ScNbO$_{4}$ (space group P2/c) was studied in ML-DFT-r2SCAN, where its ε(0) equals 25.1.
Within ML-r2SCAN+rVV10, a neutral oxygen vacancy in CdBe$_{4}$O$_{5}$ (space group I-4m2) (O-rich) is found to have a formation energy of 4.14 eV.
Within ML-r2SCAN+rVV10, Pnma HfSi(110) on P3221 SiO2(10-11), fit 2 (remark: this method failed a lab check) is found to have an ideal work of separation of 2.40 J m-2.
an In$_{0.1875}$Al$_{0.0625}$Ga$_{0.75}$As/In$_{0.5}$Ga$_{0.5}$P heterostructure, strained to MgSe (110) was studied in ML-HSE06 + spin-orbit coupling (remark: this method failed a lab check), where its conduction-band offset (In$_{0.5}$Ga$_{0.5}$P minus In$_{0.1875}$Al$_{0.0625}$Ga$_{0.75}$As) equals 0.29 eV.
Within ML-DFT-r2SCAN, SmCu₂Al(10-11) (space group P6₃/mmc) is found to have a WF of 3.15 eV.
Within ML-DFT-r2SCAN, the Ca$_{2}$LuPt$_{7}$P$_{3}$(116) surface (space group I-4m2) is found to have a WF of 4.39 eV.
Within ML-r2SCAN with HSE06 band edges, N on S's site in AcSbS3 (space group Pnma) (in the growth that favours it most) (remark: further charges may be stable) is found to have a formation energy for E$_{F}$ in the middle of the band gap of 2.52 eV.
Sr$_{3}$Sn$_{2}$B$_{6}$O$_{16}$ (space group P-1) (at 300 K) was studied in ML-DFT-r2SCAN, where its k$_{L}$ (no isotope scattering) equals 3.09 W/m·K.
Within ML-DFT-r2SCAN, a neutral Te vacancy in ZnTe (space group R3m) (Te-rich) is found to have a formation energy of 3.45 eV.
Ga$_{5}$Ag$_{2}$Pt$_{4}$W$_{2}$ (space group Cmcm) was studied in ML-DFT-r2SCAN, where its formation energy equals -0.32 eV/atom.
Within ML-DFT-r2SCAN, SrAg2F8 (space group P-1) is found to have a hole mass of 5.6 mₑ.
Cd$_{2}$As$_{2}$Se$_{6}$ (space group R-3) was studied in ML-r2SCAN+rVV10, where its bulk elastic modulus equals 28.2 GPa.